Learned estimates of DFT results (not calculations)

A neutral copper vacancy defect in intermetallic Cu7Rh (space group Fm-3m) (μ_Cu at the Cu-rich limit) was studied in ML-r²SCAN, where its net magnetic moment change Δμ equals 0.00 Bohr magnetons.

Within ML-r²SCAN, a neutral O vacancy in ZnHfO3 (space group R3c) (O-rich) is found to have a net magnetic moment change Δμ of 0.00 Bohr magnetons.

Within ML-r²SCAN, a neutral sulfur vacancy defect in silver indium sulfide (AgInS2) (space group I-42d) (μ_S at the S-rich limit) is found to have a net magnetic moment change Δμ of 0.00 Bohr magnetons.

A neutral platinum vacancy defect in Cu2O2PtTe2 (space group Fd-3m) (μ_Pt at the Pt-rich limit) was studied in ML-r2SCAN+rVV10, where its net magnetic moment change Δμ equals 0.00 Bohr magnetons.

A neutral sulfur vacancy defect in LaLiO8S2 (space group P-1) (μ_S at the S-rich limit) was studied in ML-r²SCAN, where its net magnetic moment change Δμ equals -0.02 Bohr magnetons.

Within ML-r²SCAN, a neutral lanthanum vacancy defect in intermetallic AgLa2 (space group P63/mmc) (μ_La at the La-rich limit) is found to have a net magnetic moment change Δμ of -0.02 Bohr magnetons.

A neutral Tl vacancy in YTlO3 (space group P63cm) (Tl-rich) was studied in ML-r²SCAN, where its net magnetic moment change Δμ equals 1.02 Bohr magnetons.

A neutral scandium vacancy defect in intermetallic Sc4PdCu3 (space group P4/mmm) (μ_Sc at the Sc-rich limit) was studied in ML-r²SCAN, where its net magnetic moment change Δμ equals 0.00 Bohr magnetons.

A neutral silicon vacancy defect in SeSiZr (space group P4/nmm) (μ_Si at the Si-rich limit) was studied in ML-r²SCAN, where its net magnetic moment change Δμ equals 0.00 Bohr magnetons.

A neutral antimony vacancy defect in Al4As3Sb (space group P-43m) (μ_Sb at the Sb-rich limit) was studied in ML-r2SCAN+rVV10, where its net magnetic moment change Δμ equals 1.00 Bohr magnetons.

A neutral magnesium vacancy defect in intermetallic Mg2CoAl (space group F-43m) (μ_Mg at the Mg-rich limit) was studied in ML-r²SCAN, where its net magnetic moment change Δμ equals 0.05 Bohr magnetons.

A neutral strontium vacancy defect in strontium magnesium phosphide (SrMg2P2) (space group P-3m1) (μ_Sr at the Sr-rich limit) was studied in ML-r2SCAN+rVV10, where its net magnetic moment change Δμ equals 0.00 Bohr magnetons.

A neutral La vacancy in LaBi7O12 (space group C2/c) (La-rich) was studied in ML-r²SCAN, where its net magnetic moment change Δμ equals 1.09 Bohr magnetons.

A neutral Ag vacancy in Cu3Ag (space group Pm-3m) (Ag-rich) was studied in ML-r²SCAN, where its net magnetic moment change Δμ equals 0.00 Bohr magnetons.

A neutral scandium vacancy defect in intermetallic V4Sc3 (space group Cm) (μ_Sc at the Sc-rich limit) was studied in ML-r²SCAN, where its net magnetic moment change Δμ equals 0.65 Bohr magnetons.

A neutral selenium vacancy defect in CoNa5O2Se (space group P4/mmm) (μ_Se at the Se-rich limit) was studied in ML-r²SCAN, where its net magnetic moment change Δμ equals 0.01 Bohr magnetons.